The (010) facet of gold zinc germanide (Au8ZnGe2) in C2/m was studied in an ML model of the study of adsorption in HSE06 (starting from r²SCAN's structures), where its hybrid-DFT (HSE06) adsorption energy for *Cl equals -0.53 eV. The (310) facet of lanthanum beryllium nitride (LaBe2N2) in I4/mcm was studied in ML-r²SCAN, where its r²SCAN ΔE_ads(H) equals -0.81 eV. Within ML-BEEF-vdW, on RPBE's structures, the (11-3) facet of YAu2Pd3 intermetallic in C2/m is found to have a H adsorption energy (BEEF-vdW) of -0.32 eV. The (01-12) surface of CuSb2S4 in R-3m was studied in ML-RPBE, where its DFT (RPBE) adsorption energy for N* equals 1.79 eV. The (110) surface of NiSbSe4 in P2/m was studied in ML-RPBE, where its DFT (RPBE) adsorption energy for H* equals -0.07 eV. The (210) surface of Cr7FeMo4N6 in I4/m was studied in ML-RPBE, where its DFT (RPBE) adsorption energy for N* equals -1.30 eV. The (102) facet of Mn2CoZn intermetallic in P4/mmm was studied in ML-RPBE, where its DFT (RPBE) adsorption energy for S* equals -2.08 eV. Within ML-r²SCAN, the (0001) facet of Ba2SrIn2 intermetallic in P-3m1 is found to have a r²SCAN ΔE_ads(F) of -2.82 eV. Within an ML model of the study of adsorption in HSE06+D4 (starting from r²SCAN+rVV10's structures), the (013) facet of lithium yttrium hafnium sulfide (LiYHfS4) in Imma is found to have an energy of adsorption of hydrogen from D4-corrected HSE06 of 0.30 eV. Within ML-RPBE, the (103) facet of BaAs2Ge2 in I4/mmm is found to have a DFT (RPBE) adsorption energy for N* of 0.80 eV. The (001) facet of Ba7LaPt11Rh2 intermetallic in Immm was studied in ML-RPBE, where its DFT (RPBE) adsorption energy for H* equals -0.49 eV. The (10-10) facet of lanthanum yttrium arsenide (La3YAs4) in P-62c was studied in ML-RPBE, where its DFT (RPBE) adsorption energy for H* equals -0.09 eV.